Estimated by a model fitted to DFT

| formula | space group | system | functional | remark | result |
|---|---|---|---|---|---|
| MgO | - | migration of the Cl interstitial, q = -1 | ML-predicted DFT-HSE06 | - | migration barrier 1.39 eV |
| cubic C | Fd-3m, No. 227 | complex formed by an interstitial Cl atom and an interstitial O atom | ML-predicted DFT-HSE06 | - | pair binding energy (energy cost of separating the pair) for (Cl_i-O_i)^0 from Cl_i^0 + O_i^0 2.21 eV |
| ZnSe | - | migration of the P interstitial, q = +1 | estimated DFT-r2SCAN | - | migration barrier 0.73 eV |
| cubic BAs | F-43m, No. 216 | migration of the Ta interstitial, zinc-blende, q = +2 | surrogate DFT-HSE06 | - | migration barrier 2.84 eV |
| beta-Si3N4 | P63/m, No. 176 | complex formed by Ca replacing Si and La replacing Si | surrogate DFT-HSE06 | shallow levels aren't counted | (0/1−) defect level above the top of the valence band 1.5 eV |
| monoclinic HfO2 | - | complex formed by Cd replacing Hf and Sn replacing Hf | estimated DFT-HSE06 | - | pair binding energy (energy cost of separating the pair) for neutral defects 0.21 eV |
| beta-Ga2O3 | C2/m | Hf on Ga's site next to Ta on Ga's site | surrogate DFT-HSE06 | - | pair binding energy (energy cost of separating the pair) for (Hf_Ga-Ta_Ga)^3+ from Hf_Ga^1+ + Ta_Ga^2+ -0.62 eV |
| α-quartz GeO2 | - | complex formed by K replacing Ge and an interstitial Co atom | surrogate DFT-HSE06 | shallow levels aren't counted | (1+/0) defect level above the top of the valence band 1.83 eV |
| hexagonal BeO | P63mc, No. 186 | migration of the Ge interstitial, wurtzite, q = 0 | estimated DFT-r2SCAN | - | migration barrier 0.99 eV |
| 4H-SiC | - | complex formed by O replacing C and an interstitial Li atom | surrogate DFT-HSE06 | shallow levels aren't counted | (1+/0) defect level above the top of the valence band 3.07 eV |
| Cu2O | Pn-3m | S on O's site next to interstitial N | ML-DFT-HSE06 | shallow levels aren't counted | (0/1−) defect level below the bottom of the conduction band 0.77 eV |
| ZnO | - | complex formed by Cl replacing O and a Zn interstitial | surrogate DFT-HSE06 | shallow levels aren't counted | (3+/1+) defect level above the top of the valence band 2.31 eV |
| rhombohedral Al2O3 | R-3c, No. 167 | migration of the Ru interstitial, corundum, q = 0 | ML-DFT-r2SCAN | - | migration barrier 2.15 eV |
| h-BN | P63/mmc | Na on B's site next to a vacancy of N | surrogate DFT-HSE06 | shallow levels aren't counted | (1+/0) defect level above the top of the valence band 0.87 eV |
| Si | - | vacancy-mediated Zn diffusion on the Si sublattice, q = -1 | surrogate DFT-r2SCAN | - | migration barrier 1.27 eV |
| tungstenite (WS2) | P63/mmc, No. 194 | complex formed by Sn replacing W and Sr replacing W | ML-predicted DFT-HSE06 | - | pair binding energy (energy cost of separating the pair) for Fermi energy at the conduction band edge -1.2 eV |
| quartz (SiO2) | P3221, No. 154 | complex formed by Ag replacing Si and an interstitial Li atom | estimated DFT-HSE06 | - | pair binding energy (energy cost of separating the pair) for (Ag_Si-Li_i)^0 from Ag_Si^1- + Li_i^1+ 2.01 eV |
| rhombohedral perovskite AlLaO3 | - | complex formed by Y replacing Al and an interstitial Cl atom | estimated DFT-HSE06 | - | pair binding energy (energy cost of separating the pair) for Fermi energy at mid-gap 0.43 eV |
| tetragonal HfSiO4 | I41/amd, No. 141 | complex formed by B replacing Hf and Ga replacing Hf | ML-DFT-HSE06 | - | pair binding energy (energy cost of separating the pair) for Fermi energy at the valence band edge 0.62 eV |
| wurtzite GaN | P63mc | Ca on Ga's site next to interstitial N | surrogate DFT-HSE06 | - | pair binding energy (energy cost of separating the pair) for (Ca_Ga-N_i)^1- from Ca_Ga^1- + N_i^0 0.42 eV |
| CdTe | F-43m | F migration by the interstitial mechanism, zinc-blende, charge +1 | ML-estimated DFT-r2SCAN | - | migration barrier 0.76 eV |
| GaAs | - | migration of the C interstitial, q = +2 | surrogate DFT-r2SCAN | - | migration barrier 0.98 eV |
| InP | - | complex formed by N replacing P and Te replacing P | estimated DFT-HSE06 | - | pair binding energy (energy cost of separating the pair) for (N_P-Te_P)^1+ from N_P^0 + Te_P^1+ 0.11 eV |
| tetragonal ZrSiO4 | I41/amd, No. 141 | migration of the Fe interstitial, zircon-type, q = +2 | ML-estimated DFT-HSE06 | - | migration barrier 0.54 eV |